Surrogate-model predictions

compound; theory; remark; result
Pu2C3-type Y2C3(110) deposited on tetragonal BiOI(001); ML-estimated r2SCAN+rVV10; this method failed a lab check: work of separation; work of interfacial separation 1.13 J m-2
cubic Si(100) deposited on loellingite FeAs2(010); ML-estimated r2SCAN+rVV10; -; work of interfacial separation 2.07 J m-2
hexagonal LaZn5(10-10) deposited on tetragonal CdGeAs2(110); ML-estimated r2SCAN+rVV10; this method failed a lab check: work of separation; work of interfacial separation 2.03 J m-2
P63/mmc Tm(0001) on R32 Ni3Se2(10-11); ML-estimated r2SCAN+rVV10; -; work of interfacial separation 3.15 J m-2
FeB-type ZrGe(110) deposited on rhombohedral Y2C(10-14); ML-estimated r2SCAN+rVV10; -; work of interfacial separation 1.97 J m-2
cubic YPt3(100) deposited on tetragonal AgLaOS(102); ML-estimated r2SCAN+rVV10; this method failed a lab check: work of separation; work of interfacial separation 1.87 J m-2
P4/mbm V3B2(201) on Fm-3m Ir(100); ML-estimated r2SCAN+rVV10; -; work of interfacial separation 6.06 J m-2
Ni2Si(101)–Pb(111) interface; ML-estimated r2SCAN+rVV10; this method has passed no lab check, and failed one on pairs that react; work of separation (WoS) 1.8 J m-2
Pnma Ir2Si(100) on P-3m1 PtSe2(0001); ML-estimated r2SCAN+rVV10; -; work of interfacial separation 1.72 J m-2
Pm-3m BaMoO3(100) on P43212 Cu2S(101); ML-estimated r2SCAN+rVV10; this method failed a lab check: work of separation; work of interfacial separation 1.21 J m-2
antifluorite Ir2P(100) deposited on orthorhombic CuSbS2(001); ML-estimated r2SCAN+rVV10; this method failed a lab check: work of separation; work of interfacial separation 2.75 J m-2
P4/mmm NbIr(101) on Pca21 CoAsS(010); ML-estimated r2SCAN+rVV10; this method failed a lab check: work of separation; work of interfacial separation 2.5 J m-2
Pt(001) on C(110) (diamond structure); ML-estimated r2SCAN+rVV10; this method failed its lab check; work of separation (WoS) 4.36 J m-2
cubic Ir(110) deposited on tetragonal AgInS2(110); ML-estimated r2SCAN+rVV10; this method failed a lab check: work of separation; work of interfacial separation 2.44 J m-2
P42/m PdS(110) on Pnma BaH2(011); ML-estimated r2SCAN+rVV10; -; work of interfacial separation 1.59 J m-2
orthorhombic Mo2C(101) deposited on monoclinic Ir4Si5(001); ML-estimated r2SCAN+rVV10; -; work of interfacial separation 4.52 J m-2
tetragonal Ta3B2(100) deposited on orthorhombic YSi(111); ML-estimated r2SCAN+rVV10; -; work of interfacial separation 3.22 J m-2
hexagonal PtSb(10-11) deposited on fcc Co(111); ML-estimated r2SCAN+rVV10; -; work of interfacial separation 2.9 J m-2
P6/mmm ThNi2(10-10) on P-3m1 SrZn2P2(10-11); ML-estimated r2SCAN+rVV10; this method failed a lab check: work of separation; work of interfacial separation 2.13 J m-2
hexagonal ZrNi3(10-10) deposited on cubic YZn(110); ML-estimated r2SCAN+rVV10; -; work of interfacial separation 3.72 J m-2
cubic TiW(110) [bcc (110)] deposited on orthorhombic Sr2Nb2O7(010); ML-estimated r2SCAN+rVV10; this method failed a lab check: work of separation; work of interfacial separation 2.29 J m-2
Fm-3m Ag(110) on F-43m AlAs(111)B; ML-estimated r2SCAN+rVV10; this method failed a lab check: work of separation; work of interfacial separation 1.63 J m-2
cubic ZrRh3(110) deposited on rhombohedral Ni3S2(10-11); ML-estimated r2SCAN+rVV10; -; work of interfacial separation 2.88 J m-2
NiAl(110) on WSi2(101) (molybdenum disilicide structure); ML-estimated r2SCAN+rVV10; this method has passed no lab check, and failed one on pairs that react; work of separation (WoS) 3.52 J m-2
trigonal AgScSe2(0001) deposited on hexagonal InGaO3(0001); ML-estimated r2SCAN+rVV10; -; work of interfacial separation 0.72 J m-2
Pd2Si(11−21)–Rh(111) interface; ML-estimated r2SCAN+rVV10; this method has passed no lab check, and failed one on pairs that react; work of separation (WoS) 4.14 J m-2
rock-salt MgO(100) deposited on tetragonal BaO2(001); ML-estimated r2SCAN+rVV10; -; work of interfacial separation 0.49 J m-2
CuPd(110) on V-ended V3Si(001) (A15 structure); ML-estimated r2SCAN+rVV10; this method has passed no lab check, and failed one on pairs that react; work of separation (WoS) 3.87 J m-2
rhombohedral ZnPtF6(01-12) deposited on tetragonal Sr4P2O(101); ML-estimated r2SCAN+rVV10; -; work of interfacial separation 1.52 J m-2
BaSO4(100)–CoAl(110) interface; ML-estimated r2SCAN+rVV10; this method failed a lab check: a work of adhesion's change between two substrates; work of separation (WoS) 0.5 J m-2
cubic RhSi(111) deposited on body-centered tetragonal In(110); ML-estimated r2SCAN+rVV10; -; work of interfacial separation 2.55 J m-2
hexagonal YB2(10-11) deposited on tetragonal Pt3Ge(101); ML-estimated r2SCAN+rVV10; -; work of interfacial separation 3.38 J m-2